1. GeO8Zn3 (20-1) surface in C2/c: ML-DFT-r2SCAN surface formation energy 0.73 J/m^2
2. β-Al0.5In0.25Ga1.25O3/β-Al1.5In0.25Ga0.25O3 heterostructure, strained to β-Al0.5In0.25Ga1.25O3 (010): an ML model of a dielectric-dependent hybrid+SOC (remark: this method failed a lab check) conduction band offset of β-Al1.5In0.25Ga0.25O3 with respect to β-Al0.5In0.25Ga1.25O3 0.73 eV
3. amorphous Sn61Nb20Hf19 oxide: ML-DFT-r2SCAN (remark: a learned potential made the glass) εs 16.5
4. Fm-3m Ir(111) on P63/mmc Ho(10-10): ML-r²SCAN+rVV10 (remark: this method failed a lab check) work of interfacial separation 4.81 J/m^2
5. amorphous Fe76B21Zr3: ML-DFT-r2SCAN (remark: a learned potential made the glass) material density 7.30 g/cm³
6. titanium zinc arsenide (Ti6ZnAs4) in Cmcm, neutral As vacancy, As-rich: ML-DFT-r2SCAN E_form 3.79 eV
7. R-3m Ti5Al2C3(0001) contact to Fddd Ag2SO4(001): ML-r²SCAN+rVV10 with HSE06 band edges (remark: this method failed a lab check) electron Schottky barrier 0.47 eV
8. amorphous WTi (atomic ratio W:Ti = 77:23): ML-DFT-r2SCAN (remark: a learned potential made the glass) material density 15.44 g/cm³
9. amorphous Hf–Nb–O (16 at.% Hf, 14.8 at.% Nb and 69.1 at.% O): ML-r²SCAN+rVV10 (remark: a learned potential made the glass) material density 6.75 g/cm³
10. Ca6LaRh6Sn7Zn3 in Imm2: ML-DFT-r2SCAN E_f -0.68 eV/atom
11. lithium scandium tungsten oxide (LiScW2O8) in C2/c, carriers: electrons: ML-HSE06 with spin-orbit coupling where it matters, over all directions conduction-band effective mass 2.9 mₑ
12. intermetallic Pt3Zn7 in C2/m: ML-DFT-r2SCAN incompressibility 156 GPa